MgBeSi2P4 (space group I-4), B substitutional on Si / an ML model of the study of a defect (r2SCAN, against HSE06's band edges, with one trapped carrier's self-interaction removed) (remark: further charges may be stable) / defect formation enthalpy at mid-gap EF under the growth conditions most favourable to the defect: 1.42 eV
amorphous N60Al26P14 oxide / ML-r2SCAN+rVV10 (remark: a learned potential made the glass) / ΔEf: -1.84 eV per atom